## Sr5Ag21PRh2 (Fm-3m)
ML-r²SCAN results
B/G: 3.2

## hexagonal Fr$_2$KSb (P6$_3$/mmc)
ML-r²SCAN+rVV10 results
estimated smallest valence-to-conduction band separation at the same k-point: 0.5 eV

## orthorhombic InBiSe$_3$ (Cmcm)
ML-DD-r²SCANH with spin-orbit coupling results
E$_g$^dir − E$_g$ (DD-r2SCANH): 0.29 eV

## P6$_3$/mmc Hf$_2$S (0001) with an I4/mcm Fe$_2$B (001) overlayer
ML-r²SCAN+rVV10 results
minimum atom–atom distance between film and substrate: 2.3 Å

## monoclinic CsUO$_3$Cl (P2$_1$/m)
ML-r²SCAN+rVV10 shifted to the HSE06 gap results
birefringence (λ = 589 nm): 0.11

## Ta6RuRh5 (Immm)
ML-r²SCAN results
optical dielectric constant (imaginary part, 633 nm): 24

## cubic Ru$_2$AgGe (Fm-3m)
ML-r²SCAN results
total solar absorptance of an opaque surface: 41 %

## monoclinic Zr$_3$Ti$_3$Zn$_4$Sb$_8$ (C2/m)
ML-r²SCAN results
transverse elastic wave velocity v$_t$: 2.8 km s⁻¹

## rhombohedral RbDyS$_2$ (R-3m), hydrogen in an interstitial position (H$_\text{i}$), in the growth limit that most favours this defect
ML-r²SCAN+rVV10 with HSE06 band edges results
remark: further charges may be stable
defect formation energy of the +1 charge state for E$_F$ at the valence band edge: 0.1 eV

## tetragonal Sr$_8$Sb$_5$Br (I-4)
ML-r²SCAN+rVV10 results
m$_h$* (ab plane): 0.5 m_0

## monoclinic Sr$_5$Pb$_4$S$_{35}$ (P2$_1$/m)
ML-r²SCAN+rVV10 results
hole effective mass along [001]: 2.5 m_0

## orthorhombic BaAs$_{10}$ (Cmc2$_1$), (110) surface
ML-r²SCAN results
estimated electronic band gap of the surface: 0.7 eV